Estimated by a model fitted to DFT

Formula & System & Method & Binding energy (positive if they attract) (Fermi level at the conduction band's bottom) [eV] \\
\hline
3C-silicon carbide & (Ge_C + Va_Si) complex & ML-hybrid DFT (HSE06) & 2.62 \\